About these data: all values are estimated by a machine-learned model of the named method and are neither calculated nor measured. Some random noise has been added.

The ML-hybrid DFT (HSE06) functional places the binding energy E_b (neutral pair from neutral constituents, energy cost of separating the pair) for substitutional Ni on the Y site paired with substitutional Zr on the Y site in C-type yttrium sesquioxide at 1.6 eV.
Going by ML-r2SCAN+rVV10, the relaxed work of adhesion for the Bi (0001)-on-ZrSiO₄ (101) interface carrying 9.5e14 atoms/cm² of Al (remark: this method failed a lab check: a work of adhesion's change between two substrates) should be 0.93 J/m^2.
Based on ML-DFT (r2SCAN), the segregation energy (best interface site versus semiconductor bulk, negative values favour pile-up) for an interstitial Ru atom at the interface of Si (111) with an overlayer of Cd (remark: an idealized interface) is estimated at -1.3 eV.
The predicted work of separation (relaxed separated slabs minus the joined interface, per unit area, with the impurity on its preferred side) for the Tl (0001)/V-ended VB₂ (0001) interface after the addition of 1.29 ML of F (remark: this method has passed no lab check, and failed one on pairs that react), using ML-r2SCAN+rVV10, is about 0.43 J/m^2.
The ML-DFT (r2SCAN) value of the segregation energy (energy change on moving the dopant from inside the semiconductor to its most stable interface site) for Pt at an interstitial site at the plane of contact between a-Ta₀.₇La₀.₃O₂.₂ and Si (001) (remark: an idealized interface; a learned potential made the glass) is -0.61 eV.
Note on Ge containing vanadium at an interstitial site attached to a monovacancy with four Al substituted in its first shell (remark: all defects neutral): binding energy of the added interstitial with ML-hybrid DFT (HSE06) is 2.55 eV.
Evaluating the association energy for neutral defects (positive if bound) for the complex formed by O-site Bi and Sr-site W in tetragonal SrTiO3 (#140) with ML-hybrid DFT (HSE06) gives about 4.77 eV.
At the ML-hybrid DFT (HSE06) level, the binding energy (positive if they attract) (between neutral defects) for the gallium-nitrogen pair (Ga_Ce–Nᵢ) in fluorite cerium(IV) oxide is 1.77 eV.
